ML-r2SCAN+rVV10 predicts that a pair of Cu_Si and Si_Cu antisite defects in BaCuSi (barium copper silicide) (P63/mmc, No. 194) (charge: 0) has a total energy change on exchanging the positions of two nearby atoms of 0.47 eV.
ML-DFT-r2SCAN predicts that a pair of B_Sb and Sb_B antisite defects in BSb(P2O7)2 (Pna21, No. 33) (charge: 0) has a total energy change on exchanging the positions of two nearby atoms of 3.06 eV.
ML-DFT-r2SCAN gives a pair of Si_Ti and Ti_Si antisite defects in CaTiSi2O7 (Cmcm, No. 63) (charge: 0) a total energy change on exchanging the positions of two nearby atoms of 2.39 eV.
ML-DFT-r2SCAN gives a pair of O_Fe and Fe_O antisite defects in Al2In2Fe2O9 (aluminum indium iron oxide) (Cmce, No. 64) (charge: 0) a total energy change on exchanging the positions of two nearby atoms of 7.06 eV.
ML-DFT-r2SCAN gives a pair of Ba_Sn and Sn_Ba antisite defects in Ba-Pt-Sn compound BaPt4Sn6 (I-42m, No. 121) (charge: 0) a total energy change on exchanging the positions of two nearby atoms of 1.82 eV.
ML-DFT-r2SCAN gives a pair of Ag_As and As_Ag antisite defects in Na4Ag2AsP (P1, No. 1) (charge: 0) a total energy change on exchanging the positions of two nearby atoms of 1.25 eV.
ML-DFT-r2SCAN gives As and S on each other's sites in Zr4AsS5 (C2/m) (charge: 0) a total energy change on exchanging the positions of two nearby atoms of 0.91 eV.
ML-DFT-r2SCAN gives the Sr–V exchange defect in Sr5V4O15 (strontium vanadium oxide) (C2, No. 5) (charge: 0) a total energy change on exchanging the positions of two nearby atoms of 4.27 eV.
ML-DFT-r2SCAN predicts that Bi and Si on each other's sites in Si26Bi7C (P1) (charge: 0) has a total energy change on exchanging the positions of two nearby atoms of 0.54 eV.
ML-DFT-r2SCAN gives a pair of Bi_Ta and Ta_Bi antisite defects in Ba2BiTaO6 (barium bismuth tantalum oxide) (Fm-3m, No. 225) (charge: 0) a total energy change on exchanging the positions of two nearby atoms of 1.32 eV.
ML-DFT-r2SCAN gives a pair of Sr_Y and Y_Sr antisite defects in Sr2YRuO6 (strontium yttrium ruthenium oxide) (P21/c, No. 14) (charge: 0) a total energy change on exchanging the positions of two nearby atoms of 1.56 eV.
ML-DFT-r2SCAN gives Au and N on each other's sites in Nb3AuN (Cmcm) (charge: 0) a total energy change on exchanging the positions of two nearby atoms of 3.01 eV.
ML-DFT-r2SCAN gives Ba and S on each other's sites in BaAg2S2 (I4/mmm) (charge: 0) a total energy change on exchanging the positions of two nearby atoms of 6.24 eV.
ML-DFT-r2SCAN gives a pair of Mn_Ge and Ge_Mn antisite defects in YMn4Ge2 (yttrium manganese germanide) (P42/mnm, No. 136) (charge: 0) a total energy change on exchanging the positions of two nearby atoms of 1.84 eV.
ML-DFT-r2SCAN gives a pair of Ge_S and S_Ge antisite defects in Ge5Se3S3 (P-1, No. 2) (charge: 0) a total energy change on exchanging the positions of two nearby atoms of 2.07 eV.
ML-DFT-r2SCAN predicts that a pair of Ca_W and W_Ca antisite defects in Ca9Zn3W4O24 (calcium zinc tungsten oxide) (P-3, No. 147) (charge: 0) has a total energy change on exchanging the positions of two nearby atoms of 4.12 eV.
ML-DFT-r2SCAN gives a pair of Mo_Be and Be_Mo antisite defects in Be3MoN4 (beryllium molybdenum nitride) (Pmn21, No. 31) (charge: 0) a total energy change on exchanging the positions of two nearby atoms of 4.30 eV.
ML-DFT-r2SCAN predicts that Ge and W on each other's sites in W3Ge (Cmcm) (charge: 0) has a total energy change on exchanging the positions of two nearby atoms of 2.28 eV.
ML-DFT-r2SCAN gives As and Ru on each other's sites in CeRu4As12 (P-1) (charge: 0) a total energy change on exchanging the positions of two nearby atoms of 3.87 eV.
ML-DFT-r2SCAN gives a pair of Zn_O and O_Zn antisite defects in ZnO (zinc oxide) (I4/mcm, No. 140) (charge: 0) a total energy change on exchanging the positions of two nearby atoms of 8.70 eV.
ML-DFT-r2SCAN predicts that a pair of Al_Sr and Sr_Al antisite defects in Sr-Al compound Sr3Al5 (Cmcm, No. 63) (charge: 0) has a total energy change on exchanging the positions of two nearby atoms of 2.51 eV.
ML-r2SCAN+rVV10 predicts that Nb and S on each other's sites in Nb2S3 (C2/m) (charge: 0) has a total energy change on exchanging the positions of two nearby atoms of 6.64 eV.
ML-DFT-r2SCAN gives Al and Si on each other's sites in Sr3Al3NbSi2O14 (P321) (charge: 0) a total energy change on exchanging the positions of two nearby atoms of 0.99 eV.
ML-DFT-r2SCAN gives a pair of Ga_Ru and Ru_Ga antisite defects in Ru-Ga compound RuGa (Pnma, No. 62) (charge: 0) a total energy change on exchanging the positions of two nearby atoms of 1.47 eV.